silicon yttrium oxynitride glass (Si₀.₆₁Y₀.₃₉O₁.₀₉₉N₀.₄₇₁) was studied in ML-r²SCAN (remark: a learned potential made the glass), where its per-atom formation energy equals -2.7 eV/atom.
Within ML-r²SCAN, germanium aluminum titanium oxynitride glass (Ge₀.₅₇Al₀.₃₇Ti₀.₀₆O₁.₀₂₄N₀.₅₂₇) (remark: a learned potential made the glass) is found to have a per-atom formation energy of -1.9 eV/atom.
Se₀.₅₁S₀.₂₅As₀.₂₄ glass was studied in ML-r2SCAN+D3 (remark: a learned potential made the glass), where its per-atom formation energy equals 0.0 eV/atom.
Ge₀.₉₃Ta₀.₀₇Ox glass was studied in ML-r²SCAN (remark: a learned potential made the glass), where its per-atom formation energy equals -2.2 eV/atom.
Sc₀.₃₅Ge₀.₂₅Y₀.₂₅Al₀.₁₅O₁.₆₃ glass was studied in ML-r²SCAN (remark: a learned potential made the glass), where its per-atom formation energy equals -3.2 eV/atom.
amorphous Si49La31Mg12Ti8 oxide was studied in ML-r²SCAN (remark: a learned potential made the glass), where its per-atom formation energy equals -3.2 eV/atom.
amorphous Si14Se86 was studied in ML-r2SCAN+D3 (remark: a learned potential made the glass), where its per-atom formation energy equals -0.1 eV/atom.
Within ML-r2SCAN+D3, amorphous Se37Ta11B4Te48 (remark: a learned potential made the glass) is found to have a per-atom formation energy of -0.1 eV/atom.
Ge₀.₇₇Al₀.₁₂Y₀.₁₁Ox glass was studied in ML-r²SCAN (remark: a learned potential made the glass), where its per-atom formation energy equals -2.4 eV/atom.
Within ML-r2SCAN+D3, Se₀.₈₁Sb₀.₁₃Si₀.₀₆ glass (remark: a learned potential made the glass) is found to have a per-atom formation energy of -0.1 eV/atom.
amorphous As33Sb67 was studied in ML-r2SCAN+D3 (remark: a learned potential made the glass), where its per-atom formation energy equals 0.0 eV/atom.
Within ML-r²SCAN, amorphous Mg57Y38La5 oxide (remark: a learned potential made the glass) is found to have a per-atom formation energy of -3.1 eV/atom.
Within ML-r2SCAN+D3, Se₀.₆₅Sb₀.₂₁Ge₀.₁₂Ga₀.₀₂ glass (remark: a learned potential made the glass) is found to have a per-atom formation energy of -0.2 eV/atom.
Within ML-r2SCAN+D3, Se₀.₃₅Sb₀.₂₉S₀.₂Ge₀.₁₆ glass (remark: a learned potential made the glass) is found to have a per-atom formation energy of -0.2 eV/atom.
Within ML-r²SCAN, aluminum silicon oxynitride glass (Al₀.₇₂Si₀.₂₈O₀.₉₂₅N₀.₄₇₇) (remark: a learned potential made the glass) is found to have a per-atom formation energy of -2.4 eV/atom.
amorphous Ta33Si30Al28Ti9 oxide was studied in ML-r²SCAN (remark: a learned potential made the glass), where its per-atom formation energy equals -3.0 eV/atom.
Within ML-r²SCAN, amorphous Co80Sc16Mg4 oxide (remark: a learned potential made the glass) is found to have a per-atom formation energy of -2.2 eV/atom.
S₀.₄₈As₀.₃₃Sb₀.₁₉ glass was studied in ML-r2SCAN+D3 (remark: a learned potential made the glass), where its per-atom formation energy equals -0.1 eV/atom.
Within ML-r²SCAN, Ta₀.₅₂Si₀.₄₈O₂.₂₆ glass (remark: a learned potential made the glass) is found to have a per-atom formation energy of -2.9 eV/atom.
Within ML-r2SCAN+D3, As₀.₄Se₀.₃Ga₀.₁₆Te₀.₁₄ glass (remark: a learned potential made the glass) is found to have a per-atom formation energy of -0.1 eV/atom.
Se₀.₇₃Si₀.₁₆As₀.₁₁ glass was studied in ML-r2SCAN+D3 (remark: a learned potential made the glass), where its per-atom formation energy equals -0.2 eV/atom.
aluminum silicon oxynitride glass (Al₀.₇Si₀.₃O₁.₁₈N₀.₃₁₄) was studied in ML-r²SCAN (remark: a learned potential made the glass), where its per-atom formation energy equals -2.6 eV/atom.
Within ML-r²SCAN, amorphous Si59La19Sc14Ta8 oxynitride with 14% N (remark: a learned potential made the glass) is found to have a per-atom formation energy of -2.9 eV/atom.
silicon aluminum strontium oxynitride glass (Si₀.₅₅Al₀.₂₈Sr₀.₁₇O₁.₄₇₂N₀.₁₄₆) was studied in ML-r²SCAN (remark: a learned potential made the glass), where its per-atom formation energy equals -2.9 eV/atom.
amorphous As48Sc33Al19 oxide was studied in ML-r²SCAN (remark: a learned potential made the glass), where its per-atom formation energy equals -2.7 eV/atom.
S₀.₃₉Ge₀.₃₅Ga₀.₂₁As₀.₀₅ glass was studied in ML-r2SCAN+D3 (remark: a learned potential made the glass), where its per-atom formation energy equals -0.3 eV/atom.
Se₀.₄Ge₀.₂₆Te₀.₂₅Sb₀.₀₉ glass was studied in ML-r2SCAN+D3 (remark: a learned potential made the glass), where its per-atom formation energy equals -0.1 eV/atom.
Within ML-r²SCAN, Y₀.₃₃Sc₀.₃Al₀.₂₅Si₀.₁₂O₁.₅₆ glass (remark: a learned potential made the glass) is found to have a per-atom formation energy of -3.5 eV/atom.
Al₀.₅₃La₀.₂₆Mg₀.₁₆Si₀.₀₅O₁.₄₅ glass was studied in ML-r²SCAN (remark: a learned potential made the glass), where its per-atom formation energy equals -3.2 eV/atom.
Si₀.₄₂Al₀.₃₈Ta₀.₂O₁.₉₁ glass was studied in ML-r²SCAN (remark: a learned potential made the glass), where its per-atom formation energy equals -3.0 eV/atom.
amorphous Al61Si32Mg7 oxide was studied in ML-r²SCAN (remark: a learned potential made the glass), where its per-atom formation energy equals -3.0 eV/atom.
Within ML-r²SCAN, Al₀.₄₁Si₀.₃₁Mg₀.₂₈O₁.₅₂ glass (remark: a learned potential made the glass) is found to have a per-atom formation energy of -3.0 eV/atom.